Estimates, from a fitted model

For each compound: ML-estimated band gap [eV]; ML-estimated thermal conductivity [W/mK]; ML-estimated volume per atom [Å^3]
gold dioxide (AuO2) | 1.50 18.8 12.76
SmAgSeF | 2.13 1.30 19.59
Gd4Y0.4Au1.6O9 | 2.72 2.02 14.11
Zn0.54Hg0.46Se | 0.85 1.13 25.2
Ta2Zn4O9 | 4.26 3.33 11.49
Ni2Se3Zn | 0.72 4.09 17.70
MoSe1.85Te0.15 | 1.43 16.7 20.4
SnAlFeO4 | 2.06 3.27 11.63
RbNdCdTe3 | 1.78 0.76 36.5
FeBiTeO6 | 2.29 4.56 12.81
Dy0.05Er0.95In3S6 | 1.27 1.15 22.0
Li2PdTi3S8 [Fd-3m, no. 227] | 0.53 1.27 18.38
dibarium germanate (Ba2GeO4) | 5.10 2.17 17.03
ordered ZnSe0.5Te0.5 | 2.23 6.9 25.2
Sn0.34CdCu2Ge0.66Se4 | 1.12 1.80 23.4
HoTmS3 [Pnma, no. 62] | 2.46 1.39 22.3